amorphous S25In9Se66 / ML-r2SCAN+rVV10 (remark: a learned potential made the glass) / tensile modulus 14 GPa